Estimated by a model fitted to DFT

Calculations on Sn on Si's site next to interstitial Fe in diamond cubic Si (Fd-3m) with ML-HSE06 yield a binding energy (positive if they attract) (Sn_Si(0) + Fe_i(+1) → Sn_Si–Fe_i(+1)) of 0.04 eV.
Calculations on a calcium atom occupying an aluminum lattice site complexed with a phosphorus atom occupying an oxygen lattice site in α-Al₂O₃ (R3̄c, #167) with estimated HSE06 yield a binding energy (positive if they attract) (Ca_Al(-1) + P_O(+1) → Ca_Al–P_O(0)) of 1.03 eV.
Calculations on a magnesium atom occupying a silicon lattice site complexed with chromium at an interstitial site in 4H-SiC (P6₃mc, #186) with ML-estimated HSE06 yield a binding energy (positive if they attract) (Mg_Si(-2) + Cr_i(+1) → Mg_Si–Cr_i(-1)) of 1.79 eV.
With estimated HSE06, we obtain for a rhenium atom occupying a hafnium lattice site complexed with nitrogen at an interstitial site in monoclinic HfO₂ (P2₁/c, #14) a binding energy (positive if they attract) (Re_Hf(+1) + N_i(-1) → Re_Hf–N_i(0)) of 0.94 eV.
Calculations on Ta on Zr's site next to interstitial Cu in monoclinic ZrO2 (P21/c) with estimated HSE06 yield a binding energy (positive if they attract) (Ta_Zr(+1) + Cu_i(-1) → Ta_Zr–Cu_i(0)) of 0.57 eV.